Predictions of a model fitted to DFT for materials that may not exist

Calculations on Co2Hf5Mo2Nb8Zr2 (space group Pm, #6) with ML-r2SCAN yield a bulk resistivity × electron mean free path of 14.9 ×10⁻¹⁶ Ω m².
Calculations on the (100) surface of Cd3HgTe2Ru2Se6 (space group P-43m) (from the bulk band edges) with ML-HSE06 yield an electron affinity of 4.60 eV.